Estimated by a model fitted to DFT

With ML-estimated r2SCAN+rVV10, we obtain for CaAgAs(10-10) with a Th(111) overlayer (remark: this method failed a lab check: work of separation) a W_sep of 2.12 J m⁻².